Surrogate-model predictions

Formula	Method	Work of separation W_sep [J/m²]
cubic FeRh(110) covered by rock-salt HoS(100)	ML-r²SCAN+rVV10	2.1